Surrogate-model predictions

crystal, method, work of separation [J/m²]
Fddd TiSi₂ (010)/I4/mcm Mo₅Si₃ (110), ML-estimated r²SCAN+rVV10, 3.92